A fitted model's guesses for materials that may not exist (not first-principles results)

ML-DFT-r2SCAN predicts that ZnCa2N2 (P-3m1) has an in-plane (ab) electron effective mass of 0.5 m₀.

ML-DFT-r2SCAN gives Ba2ScGaS5 (Imma) (at 300 K) a percentage share of four-phonon interactions in the scattering of heat-conducting phonons of 7.

ML-DFT-r2SCAN predicts that scheelite-type NaReO4 has an average LO phonon energy of 36 meV.

ML-r²SCAN shifted to the HSE06 gap gives Pb2Nb2O3(SO3)4 (C2/c) a photovoltaic efficiency limit of a 0.5 μm film from direct optical transitions of 1 %.

ML-DFT-r2SCAN gives YMoN3 (P21/m) a max. phononic bandgap width of 39 1/cm.

ML-DFT-r2SCAN predicts that MgTi3Ni4 (R-3m) has a reflectance at the dip of 41 %.

ML-DFT-r2SCAN gives CaMnBeP2 (P21/c) a predicted direct band gap of 0.9 eV.

ML-r²SCAN+U shifted to the HSE06 gap gives TiScMoO6 (P4_2nm) an Abbe number Vd of 11.

ML-r²SCAN+rVV10 gives Ba3GaSb3 (P63) a predicted dE_g^dir/d ln V of 1.1 eV.

ML-DFT-r2SCAN predicts that La2MgZn4Ge3 (P-4m2) has an average volume per atom of 20 Å^3/atom.

ML-DFT-r2SCAN gives Ce2Er2Al24Fe5 (Pmma) an interband ε2 at 3 eV of 22.

ML-r²SCAN+rVV10 predicts that NaCuZrSe3 (Pnma) has a crystal density of 5.2 g/cc.